A fitted model's guesses for possibly hypothetical materials (not calculations)

When Na<sub>2</sub>Ge<sub>2</sub>(C<sub>2</sub>O<sub>4</sub>)(SO<sub>3</sub>)<sub>2</sub>·2H<sub>2</sub>O (C2/c) is calculated with ML-r2SCAN+U+rVV10, the effective hole mass is 7 m₀.

We ran ML-r²SCAN on Zn<sub>10</sub>Ca<sub>9</sub>SrBa<sub>3</sub> (C2) and found that its predicted band gap E<sub>g</sub> is 0.0 eV.

When amorphous Si54Al32Sr14 oxynitride with 23% N is calculated with ML-r²SCAN (remark: a learned potential made the glass), the formation energy is -2.6 eV atom⁻¹.

We ran ML-r²SCAN on a dilute Sn impurity in Cu (Fm-3m) and found that its solution energy E<sub>sol</sub> (elemental solute reference) is 0.5 eV.

We ran ML-r2SCAN+rVV10 on MnTiS<sub>4</sub> in bilayer form (remark: this method failed a lab check) and found that its reversible work of separation per unit interface area is 0.32 J/m².

When melt-quenched amorphous As<sub>29</sub>Se<sub>48</sub>S<sub>23</sub> is calculated with an ML model of a learned potential, the dens. is 3.7 g/cm3.

When the (131) surface of YEu2Ag2 (Cmmm) is calculated with ML-RPBE, the energy of nitrogen adsorption with the revised Perdew–Burke–Ernzerhof (RPBE) functional is -1.8 eV.

When PtGe in contact with GaN(000-1) is calculated with ML-r²SCAN, the interfacial energy γ is 1.4 J/m².

We ran ML-r2SCAN on a learned potential's paths on Ga migration by the interstitial mechanism in MgPt4Ga12 (Im-3) (path: the easiest) and found that its migration energy ΔE<sub>m</sub> is 0.4 eV.

We ran ML-HSE on amorphous Al39Ta30Sr27Si4 oxide (remark: a learned potential made the glass) and found that its predicted gap with tail states is 5.2 eV.

We ran ML-r²SCAN on NbN (P6<sub>3</sub>/mmc) and found that its bulk resistivity at room temperature is 19 μΩ cm.

We ran ML-r2SCAN+rVV10 on Rb<sub>6</sub>SeI<sub>4</sub> (P4/mnc) and found that its effective hole mass is 5 m₀.

We ran ML-r²SCAN on Pd<sub>2</sub>B in contact with GaN(000-1) and found that its interfacial energy γ is 1.3 J/m².

When an a-Ta<sub>0.8</sub>Ti<sub>0.2</sub>O<sub>2.4</sub>/4H-SiC stack is calculated with ML-r2SCAN with hybrid band edges (remark: a learned potential made the glass; this method failed a lab check), the ΔE<sub>c</sub> (Ta<sub>0.8</sub>Ti<sub>0.2</sub>O<sub>2.4</sub> relative to 4H-SiC) is 0.2 eV.

We ran ML-HSE on melt-quenched amorphous Si<sub>15</sub>Ga<sub>16</sub>S<sub>69</sub> (remark: a learned potential made the glass) and found that its predicted E<sub>g</sub> (without band tails) is 3.0 eV.

We ran ML-r2SCAN+rVV10 on the (001) surface plane of NpAcK<sub>2</sub>Te<sub>4</sub> (P2/m) and found that its E<sub>surf</sub> is 0.4 J/m².